# Approximate values from a learned model for possibly hypothetical materials (not first-principles results)

When amorphous Si56Al36Ti8 oxide is calculated with ML-r2SCAN meta-GGA (remark: a learned potential made the glass), the predicted band gap including tail states is 3.20 eV.
When Ge13Ga8Si6Se73 glass is calculated with ML-r2SCAN+D3 (remark: a learned potential made the glass), the predicted bandgap without tail states is 1.66 eV.
When amorphous La59As29Al12 oxide is calculated with ML-r2SCAN meta-GGA (remark: a learned potential made the glass), the predicted band gap including tail states is 3.97 eV.
When amorphous Ti55As26Sc19 oxide is calculated with ML-HSE06 hybrid DFT (remark: a learned potential made the glass), the predicted band gap including tail states is 4.15 eV.
When 88.3MgO–11.7La2O3 glass (mol%) is calculated with ML-r2SCAN meta-GGA (remark: a learned potential made the glass), the predicted band gap including tail states is 3.51 eV.
When As17Si8S64Te11 glass is calculated with ML-r2SCAN+D3 (remark: a learned potential made the glass), the predicted bandgap without tail states is 1.83 eV.
We ran ML-r2SCAN meta-GGA on amorphous Si52Mg34La14 oxide (remark: a learned potential made the glass) and found that its predicted band gap including tail states is 4.37 eV.
When Si0.73Ta0.14Al0.13O1.066N0.626 glass is calculated with ML-r2SCAN meta-GGA (remark: a learned potential made the glass), the predicted band gap including tail states is 2.53 eV.
When amorphous Sb42Sc31Al16Ta11 oxide is calculated with ML-r2SCAN meta-GGA (remark: a learned potential made the glass), the predicted band gap including tail states is 3.27 eV.
We ran ML-HSE06 hybrid DFT on amorphous Ta52La27Sb11Sc10 oxide (remark: a learned potential made the glass) and found that its predicted band gap including tail states is 4.87 eV.
We ran ML-HSE06 hybrid DFT on amorphous As61Y39 oxynitride with 18% N (remark: a learned potential made the glass) and found that its predicted band gap including tail states is 3.91 eV.
When Si0.47Al0.34Ta0.19O1.15N0.517 glass is calculated with ML-r2SCAN meta-GGA (remark: a learned potential made the glass), the predicted band gap including tail states is 2.73 eV.
We ran ML-r2SCAN meta-GGA on amorphous Ta60Si40 oxynitride with 18% N (remark: a learned potential made the glass) and found that its predicted band gap including tail states is 2.77 eV.
When 76.5SiO2–16Al2O3–7.4La2O3 glass (mol%) is calculated with ML-HSE06 hybrid DFT (remark: a learned potential made the glass), the predicted band gap including tail states is 5.68 eV.
When As19Te47Se34 glass is calculated with ML-r2SCAN+D3 (remark: a learned potential made the glass), the predicted bandgap without tail states is 1.11 eV.
When Sb22Ge17As7Se54 glass is calculated with ML-r2SCAN+D3 (remark: a learned potential made the glass), the predicted bandgap without tail states is 1.49 eV.